Task: estimate the ML-r²SCAN with HSE06 band edges result for Y₂Au on top of GaN(0001) (remark: this method failed a lab check).
Answer: hole barrier 2.34 eV

Task: estimate the ML-r²SCAN with HSE06 band edges result for PtCoO₂ on top of InP(100) (remark: this method failed a lab check).
Answer: hole barrier 0.92 eV

Task: estimate the ML-r²SCAN with HSE06 band edges result for PtGa₂ on top of Si(111) (remark: this method failed a lab check).
Answer: hole barrier 0.37 eV

Task: estimate the ML-r²SCAN with HSE06 band edges result for MoNi4 on SiGe(110) (remark: this method failed a lab check).
Answer: hole barrier 0.31 eV

Task: estimate the ML-r²SCAN with HSE06 band edges result for Pd₃Pb on top of GaN(0001) (remark: this method failed a lab check).
Answer: hole barrier 2.11 eV

Task: estimate the ML-r²SCAN with HSE06 band edges result for TiPdGe on top of α-Ga₂O₃(0001) (remark: this method failed a lab check).
Answer: hole barrier 4.43 eV

Task: estimate the ML-r²SCAN with HSE06 band edges result for V3Rh on Si(001) (remark: this method failed a lab check).
Answer: hole barrier 0.57 eV

Task: estimate the ML-r²SCAN with HSE06 band edges result for Ti₂AlN on top of SiGe(110) (remark: this method failed a lab check).
Answer: hole barrier 0.47 eV

Task: estimate the ML-r²SCAN with HSE06 band edges result for Cu2Sb on GaAs(001) (remark: this method failed a lab check).
Answer: hole barrier 0.53 eV

Task: estimate the ML-r²SCAN with HSE06 band edges result for CuAl on top of c-BN(001) (remark: this method failed a lab check).
Answer: hole barrier 2.88 eV

Task: estimate the ML-r²SCAN with HSE06 band edges result for Ni₄B₃ on top of 3C-SiC(110) (remark: this method failed a lab check).
Answer: hole barrier 1.60 eV

Q: What does ML-r²SCAN with HSE06 band edges give for NiGe on top of GaN(0001) (remark: this method failed a lab check)?
A: The hole barrier is 2.01 eV.

Task: estimate the ML-r²SCAN with HSE06 band edges result for Hf₅Si₃ on top of GaAs(110) (remark: this method failed a lab check).
Answer: hole barrier 0.71 eV

Q: What does ML-r²SCAN with HSE06 band edges give for TaNi₂Ga on top of AlSb(110) (remark: this method failed a lab check)?
A: The hole barrier is 0.68 eV.

Task: estimate the ML-r²SCAN with HSE06 band edges result for RhSn2 on Ge(001) (remark: this method failed a lab check).
Answer: hole barrier -0.01 eV

Task: estimate the ML-r²SCAN with HSE06 band edges result for Ti₂Ga₃ on top of CdTe(001) (remark: this method failed a lab check).
Answer: hole barrier 0.87 eV

Task: estimate the ML-r²SCAN with HSE06 band edges result for TaB₂ on top of c-BN(001) (remark: this method failed a lab check).
Answer: hole barrier 2.93 eV

Task: estimate the ML-r²SCAN with HSE06 band edges result for VGe₂ on top of BP(001) (remark: this method failed a lab check).
Answer: hole barrier 0.87 eV

Task: estimate the ML-r²SCAN with HSE06 band edges result for ScSi on top of AlGaN₂(10-10) (remark: this method failed a lab check).
Answer: hole barrier 2.53 eV

Q: What does ML-r²SCAN with HSE06 band edges give for Er₅Si₃ on top of Si(110) (remark: this method failed a lab check; 4f levels left out)?
A: The hole barrier is 0.77 eV.

Q: What does ML-r²SCAN with HSE06 band edges give for Ta₂Ni on top of Si(110) (remark: this method failed a lab check)?
A: The hole barrier is 0.64 eV.

Q: What does ML-r²SCAN with HSE06 band edges give for HfSn on top of CdSe(10-10) (remark: this method failed a lab check)?
A: The hole barrier is 1.61 eV.

Task: estimate the ML-r²SCAN with HSE06 band edges result for WB₂ on top of diamond(110) (remark: this method failed a lab check).
Answer: hole barrier 0.83 eV

Task: estimate the ML-r²SCAN with HSE06 band edges result for NbAl₃ on top of Si(110), with La segregated at the interface (remark: this method failed a lab check).
Answer: hole barrier 0.75 eV

Q: What does ML-r²SCAN with HSE06 band edges give for RhSb on top of Si(111), with B segregated at the interface (remark: this method failed a lab check)?
A: The hole barrier is 0.35 eV.

Task: estimate the ML-r²SCAN with HSE06 band edges result for V₃B₂ on top of CdZnTe₂(110) (remark: this method failed a lab check).
Answer: hole barrier 1.06 eV

Q: What does ML-r²SCAN with HSE06 band edges give for WIr3 on 4H-SiC(0001) (remark: this method failed a lab check)?
A: The hole barrier is 1.30 eV.

Task: estimate the ML-r²SCAN with HSE06 band edges result for ScSe on top of AlSb(001) (remark: this method failed a lab check).
Answer: hole barrier 0.43 eV

Q: What does ML-r²SCAN with HSE06 band edges give for GdB2 on 4H-SiC(0001) (remark: this method failed a lab check; 4f levels left out)?
A: The hole barrier is 1.79 eV.

Q: What does ML-r²SCAN with HSE06 band edges give for TiB on top of AlN(10-10) (remark: this method failed a lab check)?
A: The hole barrier is 3.12 eV.

Q: What does ML-r²SCAN with HSE06 band edges give for RuAl on top of CdTe(001) (remark: this method failed a lab check)?
A: The hole barrier is 0.76 eV.

Task: estimate the ML-r²SCAN with HSE06 band edges result for Y₅Sn₃ on top of AlN(000-1) (remark: this method failed a lab check).
Answer: hole barrier 3.23 eV